Estimated by a model fitted to DFT

We ran estimated r2SCAN+rVV10 on a TiGa3 (101)/Al (100) junction and found that its work of separation is 2.29 J/m². When a LiPd (0001)/VB2 (10-11) junction is calculated with estimated r2SCAN+rVV10, the work of separation is 2.79 J/m².